{"formula": "Fm-3m BaS(100) on P4/mbm Nb3B2(100), fit 4", "xc": "ML-r²SCAN+rVV10", "remark": "this method failed a lab check", "work of separation [J/m²]": 1.5}
{"formula": "Y8B3Pd3Au2", "sg": "P2/m", "xc": "ML-DFT-r2SCAN", "energy of formation [eV/atom]": -0.7}
{"formula": "Zr4InSnN2", "sg": "P-6m2, no. 187", "xc": "ML-DFT-HSE06", "estimated band gap [eV]": 0.0}
{"formula": "1L-PtTe2/Zn(10-10) interface", "xc": "ML-r²SCAN+rVV10", "unrelaxed work of separation [J/m²]": 0.5}
{"formula": "YMg2Cu4(105) surface", "sg": "I4/mmm, no. 139", "xc": "an ML model of the study of adsorption in HSE06+D4 (starting from r²SCAN's structures)", "adsorption energy of H by HSE06+D4 [eV]": -0.8}
{"formula": "Ni2CuAgN", "sg": "P4/mmm, no. 123", "xc": "ML-DFT-r2SCAN", "estimated band gap [eV]": 0.0}
{"formula": "ScRe2(401) surface", "sg": "C2/m, no. 12", "xc": "ML-DFT-r2SCAN", "surface energy [J/m2]": 2.8}
{"formula": "AlNbO4(110) [C2/m]/CdO(100) [Fm-3m] stack", "xc": "ML-r²SCAN+rVV10 with HSE06 band edges", "valence offset (film less substrate) [eV]": -0.8}
{"formula": "ordered Hf0.75Ti0.25O2", "sg": "I-42m, no. 121", "case": "Ta on the Hf site", "xc": "ML-DFT-HSE06", "remark": "further charges may be stable", "transition level above valence band (+1/0) [eV]": 4.1}
{"formula": "GePN3", "sg": "I212121", "xc": "ML-DFT-HSE06", "electronic permittivity": 4.2}
{"formula": "TaFe4B2(010) surface", "sg": "Cmmm, no. 65", "xc": "ML-RPBE", "adsorption energy of N by RPBE [eV]": -1.2}
{"formula": "MgCa3Hf4O12", "sg": "Pm", "xc": "ML-HSE06, on the structure from r²SCAN", "electronic permittivity in HSE06": 3.8}
{"formula": "HfMo2 on InGaAs2(110)", "xc": "ML-DFT-r2SCAN", "interface energy [J/m²]": 0.5}
{"formula": "Nb–Sn–La–O glass (16.7 at.% Nb, 8.8 at.% Sn, 6 at.% La and 68.5 at.% O)", "xc": "ML-DFT-r2SCAN", "remark": "a learned potential made the glass", "static dielectric constant": 20}
{"formula": "Sr3Ru2Ge4O14", "sg": "P321, no. 150", "xc": "ML-DFT-HSE06", "estimated band gap [eV]": 2.3}
{"formula": "ordered CdTe0.25Se0.75", "sg": "Pmm2, no. 25", "case": "La on the Cd site", "xc": "ML-r²SCAN+rVV10 with HSE06 band edges", "remark": "further charges may be stable", "transition level above valence band (+1/0) [eV]": 1.2}
{"formula": "TaTe glass (atomic ratio Ta:Te = 11:89)", "xc": "ML-r²SCAN+rVV10", "remark": "a learned potential made the glass", "formation energy [eV/atom]": 0.0}
{"formula": "amorphous Sb51Al35Y14 oxynitride with 36% N", "xc": "ML-DFT-r2SCAN", "remark": "a learned potential made the glass", "estimated gap with tail states [eV]": 2.3}
{"formula": "KTlMn2Br6", "sg": "C2/c", "xc": "ML-DFT-HSE06", "estimated band gap [eV]": 4.6}
{"formula": "Y2Hf4Sc14Ag3Au", "sg": "Amm2, no. 38", "xc": "ML-DFT-r2SCAN", "shear modulus [GPa]": 37}
{"formula": "InGaAs (In fraction 0.875)/In0.25Al0.75As0.75Sb0.25 interface, (001) orientation, at the in-plane lattice constant of InAs", "xc": "ML-HSE06+SOC", "remark": "this method failed a lab check", "electron barrier from the first layer into the second [eV]": 1.0}
{"formula": "Lu2O3(110) [Ia-3] covered by Pt(110) [Fm-3m]", "xc": "ML-r²SCAN+rVV10", "remark": "this method failed a lab check", "work of separation [J/m²]": 2.1}
{"formula": "La–Si–Mg–O glass (18.1 at.% La, 13.9 at.% Si, 6.6 at.% Mg and 61.5 at.% O)", "xc": "ML-DFT-r2SCAN", "remark": "a learned potential made the glass", "formation energy [eV/atom]": -3.4}
{"formula": "HfCd2GeTe2O12", "sg": "P312, no. 149", "case": "neutral vacant O site, O-rich regime", "xc": "ML-DFT-r2SCAN", "defect formation energy [eV]": 2.8}
{"formula": "Ge channel with an amorphous La0.6C0.4O1.7 dielectric", "xc": "ML-r²SCAN with hybrid band edges", "remark": "a learned potential made the glass; this method failed a lab check", "electron barrier [eV]": 3.3}
{"formula": "Bi2OS2", "sg": "P4/nmm, no. 129", "case": "interstitial Cl atom", "xc": "an ML model of the study of a defect (r²SCAN+rVV10, against HSE06's band edges)", "remark": "further charges may be stable", "defect's formation energy in mid-gap, under the growth that favours it [eV]": 2.4}
{"formula": "WCl2 (2L)", "xc": "ML-r²SCAN+rVV10", "remark": "this method failed a lab check", "work of separation [J/m²]": 0.22}
{"formula": "amorphous Si81Ta14Al5 oxide", "xc": "an ML model of a learned potential", "density [g/cm³]": 2.9}
{"formula": "Li(O2)F2", "sg": "P-1, no. 2", "xc": "ML-r²SCAN+rVV10", "mean electron mass [m_e]": 7}
{"formula": "AgBTe2", "sg": "I-42d, no. 122", "case": "B-on-Te antisite", "xc": "ML-DD-RSH-CAM", "remark": "further charges may be stable", "transition level above valence band (+1/0) [eV]": 0.1}
{"formula": "Nb3Pt on a GaN(000-1) substrate", "xc": "ML-DFT-r2SCAN", "interface energy [J/m²]": 0.9}
{"formula": "Zn3Pd5Cu", "sg": "I4mm", "xc": "ML-DFT-r2SCAN", "shear modulus [GPa]": 54}